Estimates for ideal, clean interfaces

Formula  Theory  Remark  Result
NaCl(110) [Fm-3m]/BaSrTi2O6(100) [I4mm] [perovskite (110)] interface  estimated r²SCAN+rVV10  -  ideal work of separation (W_sep) 0.64 J/m²
VRh3(100) [Pm-3m]/ZrMo2(100) [Fd-3m] interface  estimated r²SCAN+rVV10  -  ideal work of separation (W_sep) 5.25 J/m²
Al(110) [Fm-3m]/Cu3TaTe4(110) [P-43m] interface  estimated r²SCAN+rVV10  this method failed a lab check: work of separation  ideal work of separation (W_sep) 0.75 J/m²
I4/mcm Fe2B(001) on C2/m Ni3Sn4(100)  estimated r²SCAN+rVV10  -  ideal work of separation (W_sep) 3.25 J/m²
Ce(001) on a Ni2B(112) (CuAl2 type) substrate  estimated r²SCAN+rVV10  this method has passed no lab check, and failed one on pairs that react  separation work 3.91 J/m²
ScPt3(111) [Pm-3m]/PtAl(100) [P213] interface  estimated r²SCAN+rVV10  -  ideal work of separation (W_sep) 3.44 J/m²
CaCd2P2(10-11) [P-3m1]/MgGeAs2(110) [I-42d] interface  estimated r²SCAN+rVV10  -  ideal work of separation (W_sep) 0.56 J/m²
Pd(111) [Fm-3m]/YPt2(111) [Fd-3m] interface  estimated r²SCAN+rVV10  -  ideal work of separation (W_sep) 4.2 J/m²
Pm-3m YbHg(110) on Im-3m W(110)  estimated r²SCAN+rVV10  -  ideal work of separation (W_sep) 2.93 J/m²
Y2O3(110) [Ia-3]/LaYO3(100) [Pnma] interface  estimated r²SCAN+rVV10  -  ideal work of separation (W_sep) 1.49 J/m²
P63/mmc Mg(0001) on P63mc InN(0001)B  estimated r²SCAN+rVV10  this method failed a lab check: work of separation  ideal work of separation (W_sep) 2.38 J/m²
LuNbO4(010) [C2/c]/ZnSiN2(010) [Pna21] interface  estimated r²SCAN+rVV10  -  ideal work of separation (W_sep) 2.65 J/m²